* tetragonal ThNi2Ge (space group P4mm, #99): ML-r2SCAN room-temperature resistivity 51 uOhm cm
* monoclinic CuMgFeTe3 (space group Cm, #8): ML-r2SCAN+rVV10 (remark: without LO-TO splitting) maximum zone-center phonon frequency (no LO-TO splitting) 266 1/cm
* Fe5Ba4 (space group P-3m1): ML-r2SCAN+rVV10 estimated band gap 0.00 eV
* Zn(0001) on C(110) (diamond structure): ML-r2SCAN+rVV10 (remark: this method failed a lab check) ideal work of separation (W_sep) 2.42 J/m²
* MoO3 (100)/AlGaN2 (010) [wurtzite (10-10)] interface: ML-r2SCAN+rVV10 (remark: this method failed a lab check) separation work 0.62 J/m²
* Sr0.5Pb0.5TiO3/SrHfO3 on NaNbO3(001): an ML model of a dielectric-dependent hybrid with spin–orbit coupling (remark: this method failed a lab check) CBO (SrHfO3 relative to Sr0.5Pb0.5TiO3) 2.26 eV
* rhombohedral ordered HfMg0.5Zn0.5F6 (space group R-3, #148): ML-r2SCAN effective mass of a hole (m*h) 12.7 mₑ
* tetragonal SNi4As2 (space group P42/mnm, #136): ML-r2SCAN room-temperature resistivity 32.7 uOhm cm
* cubic BZr7N8 (space group Fm-3m, #225), vacancy-mediated nitrogen self-diffusion, path: the easiest: ML-r2SCAN on a learned potential's paths migration energy ΔEm 3.25 eV
* AgNbCl6 (space group R-3): ML-r2SCAN+rVV10 effective mass of a hole (m*h) 2.52 mₑ
* LaRu2 (100)/tetragonal HfO2 (001): ML-r2SCAN+rVV10 with HSE06 band edges (remark: this method failed a lab check) ΦBn 1.75 eV
* tetragonal Cu4TiS4 (space group I-42m, #121), (111) slab, from the bulk band edges: ML-r2SCAN E_vac − E_VBM 5.43 eV
* tetragonal La8Ge5Te (space group I-4, #82): ML-r2SCAN estimated band gap 0.00 eV
* monoclinic Ba7AcCd2Sb5As2 (space group C2/c, #15): ML-r2SCAN+rVV10 ΔHf -1.23 eV per atom
* amorphous Si21B16Te63: ML-r2SCAN+rVV10 (remark: a learned potential made the glass) modulus of elasticity 19.7 GPa
* ZrIr2 contact on Si (100), with interfacial In: ML-r2SCAN energy per unit interface area 0.18 J/m²